Machine-learning estimates, not calculations

estimated r2SCAN+rVV10 gives the Ti2GaC(0001) (P63/mmc)/Fe3C(010) (Pnma) interface a separation work of 4.6 J/m².
estimated r2SCAN+rVV10 predicts that the Zr2Ni(110) (I4/mcm)/SrMg(111) (Pm-3m) interface has a separation work of 2.14 J/m².
estimated r2SCAN+rVV10 gives Fm-3m ZrB12(111) on Fm-3m Li3Sb(111) (remark: this method failed a lab check: work of separation) a separation work of 1.94 J/m².
estimated r2SCAN+rVV10 predicts that Fm-3m InTe(111) on R-3m RbTmO2(0001) (remark: this method failed a lab check: work of separation) has a separation work of 0.49 J/m².
estimated r2SCAN+rVV10 gives the Gd2BiO2(103) (I4/mmm)/La2BiO2(103) (I4/mmm) interface a separation work of 1.65 J/m².
estimated r2SCAN+rVV10 gives P63/mmc Ru(10-11) on Pm-3m YAg(100) a separation work of 4.01 J/m².
estimated r2SCAN+rVV10 gives P-3m1 Sb2Te(0001) on R-3m TlBiS2(01-12) (remark: this method failed a lab check: work of separation) a separation work of 0.41 J/m².
estimated r2SCAN+rVV10 gives I4/mcm TiSb2(101) on Fm-3m Cu(111) a separation work of 2.15 J/m².